Estimates from a network trained on simulations for known or invented materials (not simulated directly)

crystal, symmetry, theory, remark, result
Sr₆AsP₂N, #14, ML-r2SCAN shifted to the HSE06 gap, -, energy at which direct absorption first reaches 1 per micrometre 1.73 eV
amorphous Ti₀.₇₆Ge₀.₁₇Ta₀.₀₇O₂.₀₃₅, -, ML-r2SCAN+rVV10, a learned potential made the glass, average number of nearest neighbors per cation 5.38
YOF, #129, ML-r²SCAN, -, estimated lowest direct bandgap including spin-orbit interaction 5.66 eV
Zr₃PTe₂, #15, ML-r²SCAN, -, atomization energy per atom 5.39 eV atom⁻¹
In4Bi6Te5Se10, Cmm2, ML-r2SCAN+rVV10 and r2SCAN, -, electron polaron effective mass 0.297 m₀
Sb3(P12H12)I, R-3m, ML-r²SCAN, -, band strength A of the most intense IR absorption 1036 km/mol
ZnMnTe₂, #156, ML-r2SCAN and PBEsol+U, -, k²_max (thickness-shear mode) 0.2 %
La₅O₇, #12, ML-r²SCAN, -, mass per unit volume 6.39 g cm⁻³